Machine-learning estimates, not calculations

- tetragonal ZrH2 (101) deposited on cubic SrMg (111): ML-predicted r2SCAN+rVV10 work of separation (WoS) 1.61 J m-2
- Fe (110) on a MoN (10−11) substrate: ML-predicted r2SCAN+rVV10 (remark: this method has passed no lab check, and failed one on pairs that react) interfacial cleavage energy 4 J m-2
- cubic BeS (110) deposited on tetragonal SrS2 (112): ML-predicted r2SCAN+rVV10 work of separation (WoS) 0.6 J m-2
- cubic LaMg2 (100) deposited on orthorhombic TiGe2 (010): ML-predicted r2SCAN+rVV10 work of separation (WoS) 2.24 J m-2
- TiN (001) on a LaInO3 (010) substrate: ML-predicted r2SCAN+rVV10 (remark: this method failed a lab check: a work of adhesion's change between two substrates) interfacial cleavage energy 2.54 J m-2
- Ca (001) on a WO2 (100) substrate: ML-predicted r2SCAN+rVV10 (remark: this method has passed no lab check, and failed one on pairs that react) interfacial cleavage energy 2.15 J m-2
- P63/mmc Tl(0001) on Pa-3 RuTe2(111): ML-predicted r2SCAN+rVV10 (remark: this method failed a lab check: work of separation) work of separation (WoS) 1.08 J m-2
- hexagonal TiB2 (0001) deposited on orthorhombic CaTiO3 (001): ML-predicted r2SCAN+rVV10 (remark: this method failed a lab check: work of separation) work of separation (WoS) 2.92 J m-2
- trigonal TiTe2 (0001) deposited on tetragonal CuAl2 (110): ML-predicted r2SCAN+rVV10 work of separation (WoS) 0.68 J m-2
- tetragonal MoSi2 (110) deposited on orthorhombic Bi2GeO5 (100): ML-predicted r2SCAN+rVV10 (remark: this method failed a lab check: work of separation) work of separation (WoS) 1.58 J m-2
- cubic Co2MnGa (100) deposited on cubic SrS (100): ML-predicted r2SCAN+rVV10 (remark: this method failed a lab check: work of separation) work of separation (WoS) 1.11 J m-2
- cubic Sr3SnO (100) deposited on β-Co (111): ML-predicted r2SCAN+rVV10 work of separation (WoS) 1.98 J m-2
- P4/mmm PdHg(101) on Fm-3m VN(100): ML-predicted r2SCAN+rVV10 work of separation (WoS) 1.45 J m-2
- Fm-3m NaI(100) on I4/mmm Na2HgO2(110): ML-predicted r2SCAN+rVV10 work of separation (WoS) 0.33 J m-2
- monoclinic AlNbO4 (001) deposited on rhombohedral MoS2 (0001): ML-predicted r2SCAN+rVV10 work of separation (WoS) 0.37 J m-2
- cubic NbC (100) deposited on orthorhombic PdGe (111): ML-predicted r2SCAN+rVV10 work of separation (WoS) 1.73 J m-2
- tetragonal MnPd (101) deposited on face-centered cubic Pd (100): ML-predicted r2SCAN+rVV10 work of separation (WoS) 3.89 J m-2
- face-centered cubic Rh (100) deposited on rhombohedral Ni3S2 (10-11): ML-predicted r2SCAN+rVV10 work of separation (WoS) 3.14 J m-2
- tetragonal WSi2 (101) deposited on hexagonal ZrB2 (11-20): ML-predicted r2SCAN+rVV10 work of separation (WoS) 3.55 J m-2
- L12 ThRh3 (110) deposited on hexagonal Ru (10-10): ML-predicted r2SCAN+rVV10 work of separation (WoS) 4.63 J m-2
- Os (0001) on an YB6 (111) substrate: ML-predicted r2SCAN+rVV10 (remark: this method has passed no lab check, and failed one on pairs that react) interfacial cleavage energy 3.5 J m-2
- γ-Ni (100) deposited on A15 W (111): ML-predicted r2SCAN+rVV10 work of separation (WoS) 5.02 J m-2
- orthorhombic SrZrO3 (001) deposited on cubic ThO2 (110): ML-predicted r2SCAN+rVV10 work of separation (WoS) 1.27 J m-2
- orthorhombic CrB (111) deposited on hexagonal ZnO (10-10): ML-predicted r2SCAN+rVV10 (remark: this method failed a lab check: work of separation) work of separation (WoS) 1.71 J m-2